Rb2SiSb2 (121) (Ibam, No. 72) / ML-DFT (r2SCAN) / γ_surf 0.19 J/m2
KBiMo2O8 (P-3m1), (10-10) surface, from the bulk band edges / ML-hybrid DFT (HSE06) / ionization energy 8.96 eV
Cs2LiGdCl6 (Fm-3m) / ML-r2SCAN+rVV10 / CBM effective mass 20.3 m_e
GaAs1−xSbx (x = 0.625)/In0.9375Ga0.0625As0.75P0.25 interface on GaAs(001) / ML-HSE06 + spin-orbit coupling (remark: this method failed a lab check) / valence band offset E_v(GaAs0.375Sb0.625) − E_v(In0.9375Ga0.0625As0.75P0.25) 0.59 eV
interface between Ru (0001) and YTaO4 (010) (M′-fergusonite type) / ML-r2SCAN+rVV10 (remark: this method failed a lab check) / work of separation 1.00 J/m2
Ga5TePSe3S4 (I-4, No. 82) / ML-r2SCAN+rVV10 / hole effective mass m_p* 2.08 m_e
amorphous Sn79Ga15Zn6 oxide / ML-DFT (r2SCAN) (remark: a learned potential made the glass) / DC dielectric constant 14.3
Mg3RuPd2Sn3 (P-62m, No. 189) / ML-DFT (r2SCAN) / estimated electronic band gap 0.00 eV
amorphous silicon yttrium scandium aluminum oxide (Si0.41Y0.33Sc0.14Al0.12O1.705) / ML-DFT (r2SCAN) (remark: a learned potential made the glass) / formation energy per atom (ΔE_f) -3.35 eV per atom
a-Al2O3 covered by crystalline MoTaN2 / ML-DFT (r2SCAN) (remark: a learned potential made the glass) / work of separation W_sep without relaxation 1.25 J/m2
Cu2ZnSiS4 (010) on ZnSnAs2 (100) / ML-r2SCAN+rVV10 with HSE06 band edges / valence band offset E_v(Cu2ZnSiS4) − E_v(ZnSnAs2) -0.83 eV
Zr2ScZn5Pd6 (001) (Pmmm, No. 47) / ML-DFT (r2SCAN) / γ_surf 1.37 J/m2
CsTa3O8 (P21/m) / ML-DFT (r2SCAN) / high-frequency dielectric constant ε_∞ (r2SCAN) 3.78
Er3AlC (Pm-3m, No. 221) / ML-DFT (r2SCAN) / bulk modulus B_0 88 GPa
a-Ti0.9Sm0.1O1.19N0.51/4H-SiC / ML-r2SCAN with hybrid band edges (remark: a learned potential made the glass; this method failed a lab check; 4f levels left out) / conduction band offset E_c(Ti0.9Sm0.1O1.19N0.51) − E_c(4H-SiC) -0.87 eV
Ca9Zr3Ge6Pd13 (P321, No. 150) / ML-DFT (r2SCAN) / plasma frequency ω_p 2.15 eV
BaZnO2 (10-10)/Rb2PtCl6 (111) interface, coincidence cell 3 / ML-r2SCAN+rVV10 (remark: this method failed a lab check) / work of separation 0.55 J/m2
MgIn4Co5 (110) (P4/mmm, No. 123) / ML-DFT (r2SCAN) / WF 4.41 eV
Fm-3m LiBr(100) on P-1 Nb2Se9(010) / ML-r2SCAN+rVV10 with HSE06 band edges / valence band offset E_v(LiBr) − E_v(Nb2Se9) -1.44 eV
ZnxMg1−xSe (x = 0.5)/AlxGa1−xP (x = 0.3125) interface on GaP(001) / ML-HSE06 + spin-orbit coupling (remark: this method failed a lab check) / conduction band offset E_c(Al0.3125Ga0.6875P) − E_c(Zn0.5Mg0.5Se) 0.04 eV
Ga (Fm-3m), dilute Si solute / ML-DFT (r2SCAN) / enthalpy of solution from the pure element 0.77 eV
Nb4MnRh5 (110) (P4/mmm, No. 123) / ML-DFT (r2SCAN) / WF 4.38 eV
crystalline TaZr on amorphous Al2O3 with 7 O/nm² between them / ML-DFT (r2SCAN) (remark: a learned potential made the glass; this method failed a lab check) / effective work function (EWF) 3.48 eV
Sb (0001)/1L h-BN contact / ML-r2SCAN+rVV10 with HSE06 band edges (remark: this method failed a lab check) / n-type Schottky barrier 3.09 eV